Estimates from a network trained on simulations for real and hypothetical materials (not simulated directly).

With ML-r2SCAN+rVV10, we obtain for W2MoTe6 (Cm) a m_e* of 0.80 m_e.
Calculations on melt-quenched amorphous B–Se–S (15 at.% B, 69 at.% Se and 16 at.% S) with ML-r2SCAN with HSE06's shift (remark: a learned potential made the glass; this method failed a lab check) yield an estimated band gap energy by the Tauc method of 1.64 eV.
Calculations on melt-quenched amorphous ZrMgOx (Zr:Mg = 89:11) with ML-r2SCAN+rVV10 (remark: a learned potential made the glass) yield a mass density (ρ) of 5.34 g cm⁻³.
With ML-r2SCAN+rVV10, we obtain for Na2Ni(CN)4·3H2O (P-1) an estimated band gap of 2.19 eV.
Calculations on the In0.6875Al0.3125As–In0.5Al0.3125Ga0.1875As heterointerface grown on InAs0.625P0.375(001) with ML-HSE06+SOC (remark: this method failed a lab check) yield a VBO (In0.6875Al0.3125As − In0.5Al0.3125Ga0.1875As) of -0.06 eV.
Calculations on the (211) surface plane of zirconium cobalt (ZrCo) (Pm-3m, no. 221) with ML-DFT (r2SCAN) yield a work function φ of 3.53 eV.
With ML-hybrid DFT (HSE06), we obtain for CrY3S6 (P-3, no. 147) an electronic part of the relative permittivity (ε_el) of 6.59.
With ML-DFT (r2SCAN), we obtain for CoGa2As3 (P23, no. 195) (300 K) a κ_L (isotopically pure) of 19.8 W m⁻¹ K⁻¹.
With ML-r2SCAN+rVV10, we obtain for Pm-3m Ca3SnO(110) on C2/c YNbO4(010) (remark: this method failed a lab check) a work of separation (WoS) of 0.78 J m-2.
Calculations on the (10-12) surface of MnCaAl (P63/mmc) with ML-RPBE yield a DFT (RPBE) adsorption energy for H* of -0.52 eV.
With ML-r2SCAN with HSE06 band edges, we obtain for Nb5Si3 on β-Ga2O3(010) (remark: this method failed a lab check) a Schottky barrier Φ_n of 0.44 eV.
Calculations on an isolated Ag impurity in hafnium (Hf) (P63/mmc, no. 194) with ML-DFT (r2SCAN) yield a solution enthalpy referenced to the pure solute element of 0.45 eV.
Calculations on orthorhombic Ru5Si3(110) on tetragonal Cu2ZnGeSe4(001) with ML-r2SCAN+rVV10 with HSE06 band edges (remark: this method failed a lab check) yield a Schottky barrier Φ_n of 0.23 eV.
With ML-DFT (r2SCAN), we obtain for V3MnTi2SiB6 (Pm, no. 6) a formation energy from the elements of -0.87 eV atom⁻¹.
Calculations on melt-quenched amorphous Si–As–S (9 at.% Si, 29 at.% As and 62 at.% S) with ML-r2SCAN+D3 (remark: a learned potential made the glass) yield a ΔE_f of -0.22 eV atom⁻¹.
Calculations on ordered Ga0.5Al0.5Sb (I-42d, no. 122) (temperature: 300) with ML-DFT (r2SCAN) yield a directionally averaged lattice thermal conductivity κ_l at 300 K for a monoisotopic composition (Peierls–Boltzmann equation, r2SCAN) of 43 W m⁻¹ K⁻¹.
With ML-DFT (r2SCAN), we obtain for an YCu2 contact to diamond(100) an interfacial energy σ of 3.27 J m-2.
With ML-DFT (r2SCAN), we obtain for SnInCa2 (P4/mmm, no. 123) a plasma energy of 5.91 eV.
With ML-DFT (PBEsol), we obtain for the (201) surface plane of Zr3YN3 (Cm, no. 8) a surface energy per unit area of 1.90 J m-2.
With ML-r2SCAN+U, we obtain for Hf2NiO6 (P321, no. 150) a formation energy from the elements of -2.76 eV atom⁻¹.
Calculations on Ca on Al's site in CaAl2S4 (Fd-3m) (in the growth that favours it most) with ML-r2SCAN with HSE06 band edges (remark: further charges may be stable) yield a defect formation enthalpy with the Fermi energy at midgap of 0.55 eV.
With ML-DFT (r2SCAN), we obtain for ScY3O6 (R-3, no. 148) a static relative permittivity of 12.8.
Calculations on amorphous Si63B19Ba18 oxynitride with 48% N with ML-DFT (r2SCAN) (remark: a learned potential made the glass) yield a DC dielectric constant of 8.0.